Surrogate-model predictions

1. Ag(110)/SnO2(100) interface: ML-predicted r2SCAN+rVV10 (remark: this method failed a lab check: work of separation) work of separation 1.05 J/m²
2. NiGe(210)/Ce(001) interface: ML-predicted r2SCAN+rVV10 (remark: this method has passed no lab check, and failed one on pairs that react) work of separation 3.04 J/m²
3. BaZnO2(01-12)/CdGeAs2(101) interface: ML-predicted r2SCAN+rVV10 work of separation 0.78 J/m²
4. TiC(100)/HgIn(10-14) interface: ML-predicted r2SCAN+rVV10 work of separation 1.29 J/m²
5. Cr2AlC(10-10)/Xe(100) interface: ML-predicted r2SCAN+rVV10 (remark: this method failed a lab check: work of separation) work of separation 0.2 J/m²
6. VB(111)/Fe(110) interface: ML-predicted r2SCAN+rVV10 work of separation 5.19 J/m²
7. I4/mmm TiAl3(101) on I4/m Ti5Te4(110): ML-predicted r2SCAN+rVV10 work of separation 1.6 J/m²
8. YF3(111)/Mg(0001) interface: ML-predicted r2SCAN+rVV10 (remark: this method failed a lab check: a work of adhesion's change between two substrates) work of separation 0.55 J/m²
9. α-W(100)/Ti(10-11) interface: ML-predicted r2SCAN+rVV10 work of separation 5.87 J/m²
10. Ag2BaGeS4(001)/Ag3PS4(100) interface: ML-predicted r2SCAN+rVV10 work of separation 0.71 J/m²
11. Na(110)/Mo2C(010) interface: ML-predicted r2SCAN+rVV10 work of separation 1.77 J/m²
12. Mo3Si(110)/MgO(100) interface: ML-predicted r2SCAN+rVV10 (remark: this method failed a lab check: work of separation) work of separation 1.3 J/m²
13. BaZnF4(010)/NiFe2O4(100) [spinel (110)] interface: ML-predicted r2SCAN+rVV10 work of separation 0.88 J/m²
14. V3S(100)/Mo(100) interface: ML-predicted r2SCAN+rVV10 work of separation 4.85 J/m²
15. hexagonal CdS(0001)B/GaAs(111)B interface: ML-predicted r2SCAN+rVV10 work of separation 1.08 J/m²
16. rhombohedral Ga2O3(01-12)/LaNbO4(110) interface: ML-predicted r2SCAN+rVV10 work of separation 1.29 J/m²
17. SrGa4(103)/cubic CuI(100) interface: ML-predicted r2SCAN+rVV10 (remark: this method failed a lab check: work of separation) work of separation 0.68 J/m²
18. Rh2P(111)/Mo(110) interface: ML-predicted r2SCAN+rVV10 work of separation 3.82 J/m²
19. LiTl(110)/Nb3S4(10-10) interface: ML-predicted r2SCAN+rVV10 work of separation 1.39 J/m²
20. Zr3Te(100)/SnF4(001) interface: ML-predicted r2SCAN+rVV10 (remark: this method failed a lab check: work of separation) work of separation 3.87 J/m²
21. TmNiSb(100)/SrTiO3(100) interface: ML-predicted r2SCAN+rVV10 work of separation 1.68 J/m²
22. ScGe(001)/HgCdTe2(100) [zincblende (110)] interface: ML-predicted r2SCAN+rVV10 (remark: this method failed a lab check: work of separation) work of separation 1.05 J/m²
23. Pd(100)/CoSi2(111) interface: ML-predicted r2SCAN+rVV10 work of separation 4.13 J/m²
24. ThTe(110)/LaAsTe(001) interface: ML-predicted r2SCAN+rVV10 (remark: this method failed a lab check: work of separation) work of separation 1.12 J/m²